Compound	Symmetry	Theory	Result
Pt<sub>10</sub>H<sub>12</sub>MnN<sub>2</sub>O<sub>6</sub>	No. 15	ML-r²SCAN+rVV10	bandwidth of spin-wave excitations 4 meV
MnVF<sub>4</sub>	No. 14	ML-r²SCAN+U shifted to the HSE06 gap	long-wavelength birefringence 0.015